Surrogate-model predictions

bulk 2H-WS2, single Li interstitial next to Si at a site normally held by S; ML-estimated HSE06; energy released by the reaction Si_S(0) + Li_i(+1) → Si_S–Li_i(+1): 0.25 eV
monoclinic HfO2, nearest-neighbor pair of interstitial Mn and interstitial Li; estimated HSE06; binding energy (attraction positive) for Li_i(+1) + Mn_i(+3) → Li_i–Mn_i(+4): -0.39 eV
4H-carborundum (P6₃mc), vanadium-for-Si substitution adjacent to a Te-for-Si substitution; ML-estimated HSE06 hybrid DFT; E_bind for (Te(Si)-vanadium(Si))⁻ from Te(Si)⁰ + vanadium(Si)⁻ (> 0 is attractive): 0.47 eV
wurtzite GaN (P63mc), Ta_Ga-Li_i pair; surrogate HSE06; Fermi-level-dependent binding energy at mid-gap: -0.83 eV
crystalline InGaZnO4, with Ga and Zn ordered in rows, single I atom replacing O paired with an interstitial H atom at nearest-neighbour distance; ML-HSE06; fixed-charge binding energy for I_O(+1) + H_i(+1) → I_O–H_i(+2): -0.18 eV
hexagonal La2O3, carbon on the lanthanum site next to an extra, interstitial manganese atom; ML-estimated HSE06; reaction energy gain for C_La(+1) + Mn_i(+3) → C_La–Mn_i(+4): 1.61 eV
bixbyite In2O3, Cu on In's site next to Re on In's site; ML-estimated HSE06; complex binding energy, Cu_In(-1) + Re_In(+3) → Cu_In–Re_In(+2): 2.52 eV
α-quartz SiO2, 1NN complex of the K interstitial with Na at an interstitial site; ML-estimated HSE06; binding energy of the pair in charge state +2: -0.96 eV
zinc-blende SiGe (F$\bar{4}$3m), defect pair of carbon incorporated on the germanium sublattice and vanadium incorporated on the silicon sublattice, ordered alloy phase; estimated hybrid DFT (HSE06); binding energy (E$_F$ at the CBM, positive if bound): 0.48 eV
α-Al2O3, tantalum atom occupying an aluminum site beside a Si_Al substitution; estimated HSE06; binding energy for E_F pinned at the conduction band's bottom: 0.91 eV
Hf0.5Zr0.5O2 in hafnia's polar orthorhombic form, with Hf and Zr in alternate (001) planes, single Hf vacancy in the first coordination shell of one Ca atom in place of a host Hf atom; ML-predicted HSE06; binding energy (positive if they attract) (between neutral defects): 1.38 eV
zinc-blende InP (F-43m), C on In's site next to S on P's site; surrogate HSE06; pair binding energy at total charge +2: -0.12 eV
zinc-blende BAs, complex of F substituting for As and Si on the B site; estimated HSE06; binding energy (positive if they attract) (Fermi level at the valence band's top): -0.05 eV
diamond-cubic Ge (Fd-3m), Mg on Ge's site next to interstitial vanadium (V, which isn't a vacancy); estimated DFT-HSE06; binding energy (positive if they attract) (between neutral defects): 2.41 eV
hexagonal BN, complex of Be in place of one B atom and Ge at a B site; surrogate HSE06; complex binding energy, Be_B(0) + Ge_B(+1) → Be_B–Ge_B(+1): 0.5 eV
2H-MoS2 (P63/mmc), B occupying one Mo site and substitutional C on the S site side by side; ML-HSE06; binding energy for all-neutral constituents: 1.04 eV
monoclinic ZrO2 (P21/c), interstitial Cu atom and B substituting for Zr on neighbouring sites; surrogate HSE06; binding energy (positive if they attract) (Fermi level at the host's own trapped hole's level): 0.78 eV
sinoite (Si2N2O), Sc_Si-Cl_i complex; surrogate HSE06; pair binding energy (Sc_Si(-1) + Cl_i(-1) → Sc_Si–Cl_i(-2)): 0.08 eV
diamond (C), Sn_C-Cu_i complex; estimated HSE06; pair binding energy at total charge 0: 0.05 eV
MgO (Fm-3m), Mg vacancy immediately neighbouring a single Mg vacancy; ML-estimated HSE06; binding energy (attraction positive) for v_Mg(0) + v_Mg(+1) → v_Mg–v_Mg(+1): 1.45 eV
anatase TiO2, Cl on O's site next to interstitial H; ML-HSE06; fixed-charge binding energy (q = +8): -0.42 eV
beta-Si3N4, S on N's site next to Zn on Si's site; surrogate HSE06; complex binding energy for total charge -3: -0.28 eV
zinc-blende AlAs, first-neighbour pair formed by the Be-on-Al substitution and Ga substituting for As; estimated HSE06; binding energy for E_F pinned at mid-gap: 0 eV
silicon, extra Mn atom between lattice sites and the Cr_i defect side by side; surrogate HSE06; neutral complex dissociation energy: 0.93 eV
HfSiO4 (I41/amd), single Fe atom replacing Hf adjacent to one Si atom in place of a host Hf atom; surrogate HSE06; defect-pair binding energy for Fe_Hf(0) + Si_Hf(0) → Fe_Hf–Si_Hf(0): 0.25 eV
rutile SnO2 (P42/mnm), nearest-neighbor pair of Si substituting for Sn and a Sc atom occupying a Sn site; ML-estimated HSE06; defect-pair binding energy for Sc_Sn(-1) + Si_Sn(0) → Sc_Sn–Si_Sn(-1): 0.22 eV
rhombohedral LaAlO3 (R-3c), complex of cadmium at an aluminum site and a potassium atom at an interstitial site; ML-predicted HSE06; charge-conserving binding energy for Cd_Al(-1) + K_i(+1) → Cd_Al–K_i(0): 0.34 eV
β-Ga2O3 (C2/m), Zr_Ga-Fe_i complex; ML-HSE06; binding energy (Fermi level at the host's own trapped hole's level): -0.78 eV
cubic GaP, Y at a Ga site beside a Be atom occupying a Ga site; estimated HSE06; binding energy of the complex formed via Be_Ga(-1) + Y_Ga(0) → Be_Ga–Y_Ga(-1): 0.15 eV
GaSb-I, chromium atom at an interstitial site beside a Sn_Ga substitution; ML-predicted HSE06; binding energy of the complex formed via Sn_Ga(+1) + Cr_i(0) + e⁻ → Sn_Ga–Cr_i(0): 0.11 eV
rutile GeO2, one N atom in an interstitial position immediately neighbouring the Co_i defect; estimated HSE06; reaction energy gain for Co_i(+2) + N_i(+1) → Co_i–N_i(+3): 0 eV
cubic Sc2O3 (Ia-3), one C atom in place of a host Sc atom with Mg substituting for Sc as its nearest neighbour; estimated HSE06; binding energy when E_F lies at mid-gap: 0.61 eV